Machine-learning estimates, not calculations

| formula | case | method | migration barrier [eV] |
|---|---|---|---|
| bixbyite Y₂O₃ | Cl hopping between interstitial positions, -1 charge state | ML-r²SCAN | 1.69 |